Machine-learning estimates, not calculations

BN [F-43m], La interstitial carrying total charge +3, zinc-blende by estimated r2SCAN → long-range migration barrier 3.19 eV
silicon, Pd on Si's site next to Pt on Si's site by ML-HSE06 → binding energy of the -2 complex 1.02 eV
monoclinic ZrO2 [P21/c], nearest-neighbor pair of a lithium interstitial and zirconium in place of one oxygen atom by estimated HSE06 (remark: shallow levels aren't counted) → ε(+1/0) above the valence band maximum 4.38 eV
bixbyite In2O3 [Ia-3], complex of calcium replacing an indium atom and phosphorus in place of one oxygen atom by ML-estimated HSE06 (remark: shallow levels aren't counted) → transition level above valence band (+2/0) 2.27 eV